{"compound": "Sr₂InRuO₆", "space_group": "R3̄", "system": "300 K", "method": "ML-r²SCAN", "100 × τ_4ph⁻¹/τ_total⁻¹ for heat-carrying modes": 21.1}
{"compound": "In₂AlP₃", "space_group": "I4̄m2", "system": "substitutional Cr impurity at the In site (Cr_In)", "method": "ML-r2SCAN, against HSE06's band edges", "distance of the deepest charge transition level from the closer band edge [eV]": 0.86}
{"compound": "Rb₂GdInO₄", "space_group": "F23", "method": "ML-r2SCAN with spin–orbit coupling", "linear spin-splitting coefficient of the conduction band [eV Å]": 0.0601}
{"compound": "Ti₄NbC₃N₂", "space_group": "Immm", "method": "ML-r²SCAN", "interband contribution to ε2 at 3 eV": 11.4}